Estimated by a model fitted to DFT

Within ML-predicted r2SCAN+rVV10, hexagonal AlB2(10-12) with a tetragonal V3B2(100) overlayer is found to have a work of separation of 4.6 J m⁻².